Q: What does an ML model of a learned potential give for Ge-Ti-Ta-O-N glass (cation ratio Ge:Ti:Ta = 59:34:7, N/(N+O) = 0.3)?
A: The ρ is 4.4 g/cc.

Task: estimate the ML model of a learned potential result for Al$_{0.58}$Ta$_{0.32}$Si$_{0.05}$Sr$_{0.05}$O$_{x}$ glass.
Answer: ρ 4.8 g/cc

Task: estimate the ML model of a learned potential result for Al$_{0.45}$Sr$_{0.35}$La$_{0.2}$O$_{x}$ glass.
Answer: ρ 4.2 g/cc

Q: What does an ML model of a learned potential give for Al$_{0.69}$Si$_{0.23}$Ti$_{0.08}$O$_{x}$ glass?
A: The ρ is 2.8 g/cc.

Q: What does an ML model of a learned potential give for Si-Sc-O-N glass (cation ratio Si:Sc = 82:18, N/(N+O) = 0.09)?
A: The ρ is 2.5 g/cc.

Q: What does an ML model of a learned potential give for Si–Sb–Se–S glass (8 at.% Si, 6 at.% Sb, 12 at.% Se and 74 at.% S)?
A: The ρ is 2.4 g/cc.

Task: estimate the ML model of a learned potential result for Si–Sb–Te glass (17 at.% Si, 14 at.% Sb and 69 at.% Te).
Answer: ρ 5.1 g/cc

Q: What does an ML model of a learned potential give for Mg-Si-Ti-O-N glass (cation ratio Mg:Si:Ti = 58:38:4, N/(N+O) = 0.25)?
A: The ρ is 2.9 g/cc.

Q: What does an ML model of a learned potential give for amorphous Ge23Te23Se54?
A: The ρ is 4.4 g/cc.

Task: estimate the ML model of a learned potential result for amorphous Mg41Si30Ta29 oxynitride with 26% N.
Answer: ρ 4.9 g/cc

Q: What does an ML model of a learned potential give for Ga–As–Te–Se glass (7 at.% Ga, 54 at.% As, 13 at.% Te and 26 at.% Se)?
A: The ρ is 4.7 g/cc.

Task: estimate the ML model of a learned potential result for Al$_{0.53}$Si$_{0.24}$Sc$_{0.23}$O$_{x}$ glass.
Answer: ρ 2.9 g/cc

Task: estimate the ML model of a learned potential result for amorphous Si75Sc13Y12 oxide.
Answer: ρ 2.7 g/cc

Q: What does an ML model of a learned potential give for amorphous Si52Y43Ta5 oxynitride with 30% N?
A: The ρ is 4.2 g/cc.

Task: estimate the ML model of a learned potential result for Al–Ge–Te–Se glass (8 at.% Al, 33 at.% Ge, 43 at.% Te and 16 at.% Se).
Answer: ρ 5.0 g/cc

Q: What does an ML model of a learned potential give for Sr-Si-Al-O-N glass (cation ratio Sr:Si:Al = 42:37:21, N/(N+O) = 0.36)?
A: The ρ is 3.6 g/cc.

Task: estimate the ML model of a learned potential result for amorphous Sb93Y7 oxynitride with 37% N.
Answer: ρ 5.1 g/cc

Task: estimate the ML model of a learned potential result for Ge–As–Te glass (20 at.% Ge, 34 at.% As and 46 at.% Te).
Answer: ρ 5.1 g/cc

Q: What does an ML model of a learned potential give for Si$_{0.51}$Ta$_{0.4}$Sr$_{0.09}$O$_{x}$ glass?
A: The ρ is 4.5 g/cc.

Task: estimate the ML model of a learned potential result for Sr-Si-La-O-N glass (cation ratio Sr:Si:La = 50:41:9, N/(N+O) = 0.36).
Answer: ρ 4.1 g/cc

Task: estimate the ML model of a learned potential result for Ge–Se–S glass (50 at.% Ge, 34 at.% Se and 16 at.% S).
Answer: ρ 4.3 g/cc

Task: estimate the ML model of a learned potential result for As–Se glass (69 at.% As and 31 at.% Se).
Answer: ρ 4.4 g/cc

Q: What does an ML model of a learned potential give for Si–As–S glass (3 at.% Si, 6 at.% As and 91 at.% S)?
A: The ρ is 2.1 g/cc.

Task: estimate the ML model of a learned potential result for amorphous As59Al41 oxynitride with 22% N.
Answer: ρ 3.7 g/cc